Machine-learning estimates (not simulated directly)

crystal; symmetry; method; result
Ac2CoMgN; P4/mmm; ML-DFT-r2SCAN; lowest plasmon energy 10.9 eV
MnYSbO6; R3m, #160; ML-r2SCAN+U shifted to the HSE06 gap; photon energy at which the direct absorption coefficient reaches 1 μm⁻¹ 4.02 eV
ZnNb2H3F9; P-1, #2; ML-r2SCAN+U+rVV10 and HSE06; total IR intensity 9833 km/mol
Ti4AsN2O; P-6m2; ML-DFT-r2SCAN; density 5.68 g/cm³